hexagonal Pt<sub>2</sub>Ni<sub>3</sub> [P6<sub>3</sub>/mmc] by ML-DFT (r2SCAN) → ħω_p 5.95 eV
tetragonal Be<sub>15</sub>Sb<sub>4</sub>As<sub>6</sub> [P4<sub>2</sub>/nmc] by ML-G0W0 with spin-orbit coupling → predicted band gap 0.99 eV
orthorhombic Mg<sub>4</sub>Ag<sub>2</sub>Ge<sub>3</sub> [Cmmm] by ML-DFT (r2SCAN) → formation energy -0.09 eV atom⁻¹
(110)-oriented cubic K<sub>2</sub>PbF<sub>6</sub> surface [Fm-3m], from the bulk band edges by ML-hybrid DFT (HSE06) → ionization potential 10.78 eV